Machine-learning estimates, not calculations

a TmAu(110)/cubic germanium telluride (110) junction was studied in ML-predicted r2SCAN+rVV10 (remark: this method failed a lab check: work of separation), where its W_sep equals 1.69 J/m2.
Within ML-predicted r2SCAN+rVV10, a TbZn(110)/YIr2(110) junction is found to have a W_sep of 3.7 J/m2.
Within ML-predicted r2SCAN+rVV10, the interface between CuAu(101) and baddeleyite-type zirconia(111) (remark: this method failed a lab check: a work of adhesion's change between two substrates) is found to have a W_sep of 0.89 J/m2.
Pmmn Cu3Al(100) on Pnma Ni3B(010) was studied in ML-predicted r2SCAN+rVV10, where its W_sep equals 4.32 J/m2.
a copper(111)/Sr3GaN3(0001) junction was studied in ML-predicted r2SCAN+rVV10 (remark: this method failed a lab check: work of separation), where its W_sep equals 1.49 J/m2.
Pnma NiSi(001) on R-3m RbLaO2(10-14) was studied in ML-predicted r2SCAN+rVV10 (remark: this method failed a lab check: work of separation), where its W_sep equals 1.3 J/m2.
Within ML-predicted r2SCAN+rVV10, a NdMg2(110)/iron monosilicide (110) junction (remark: this method failed a lab check: work of separation) is found to have a W_sep of 3.01 J/m2.
Within ML-predicted r2SCAN+rVV10, Fm-3m Al(100) on P6/mmm VB2(10-12) is found to have a W_sep of 3.21 J/m2.
Within ML-predicted r2SCAN+rVV10, a thulium(10-11)/Nb4AlC3(0001) junction is found to have a W_sep of 3.32 J/m2.
Within ML-predicted r2SCAN+rVV10, a ScPd3(111)/barium magnesium niobate (0001) junction (remark: this method failed a lab check: work of separation) is found to have a W_sep of 1.86 J/m2.
a titanium aluminide (001)/RbO(013) junction was studied in ML-predicted r2SCAN+rVV10 (remark: this method failed a lab check: work of separation), where its W_sep equals 0.39 J/m2.
the interface between aluminum(111) and BaO-terminated barium titanate (001) was studied in ML-predicted r2SCAN+rVV10 (remark: this method failed a lab check: a work of adhesion's change between two substrates), where its W_sep equals 0.57 J/m2.
Imma BaAg2(011) on I41/amd ScVO4(100) was studied in ML-predicted r2SCAN+rVV10 (remark: this method failed a lab check: work of separation), where its W_sep equals 0.97 J/m2.
a tantalum disulfide (0001)/Nb5Te4(110) junction was studied in ML-predicted r2SCAN+rVV10, where its W_sep equals 0.6 J/m2.
a tantalum monoboride (010)/lanthanum antimonide (100) junction was studied in ML-predicted r2SCAN+rVV10, where its W_sep equals 3.1 J/m2.
Within ML-predicted r2SCAN+rVV10, a tetragonal molybdenum dioxide (001)/Ta2Se(001) junction is found to have a W_sep of 1.08 J/m2.
a tellurium(10-10)/hafnium disulfide (0001) junction was studied in ML-predicted r2SCAN+rVV10, where its W_sep equals 0.23 J/m2.
Pnma Ni2Si(001) on Pnma YScO3(110) was studied in ML-predicted r2SCAN+rVV10 (remark: this method failed a lab check: work of separation), where its W_sep equals 1.37 J/m2.
Within ML-predicted r2SCAN+rVV10, a hexagonal carbon(0001)/scandium monogermanide (111) junction is found to have a W_sep of 0.3 J/m2.
a NbRh3(111)/ScRh3(100) junction was studied in ML-predicted r2SCAN+rVV10, where its W_sep equals 4.63 J/m2.
an YCu5(0001)/titanium disulfide (0001) junction was studied in ML-predicted r2SCAN+rVV10 (remark: this method failed a lab check: work of separation), where its W_sep equals 2.09 J/m2.
I41/amd Sn(110) on P-3m1 MgAl2C2(10-11) was studied in ML-predicted r2SCAN+rVV10 (remark: this method failed a lab check: work of separation), where its W_sep equals 0.84 J/m2.
Within ML-predicted r2SCAN+rVV10, a Nb5Se4(110)/calcium chloride (010) junction (remark: this method failed a lab check: work of separation) is found to have a W_sep of 0.36 J/m2.
a copper diselenide (101)/beryllium telluride (100) junction was studied in ML-predicted r2SCAN+rVV10 (remark: this method failed a lab check: work of separation), where its W_sep equals 0.65 J/m2.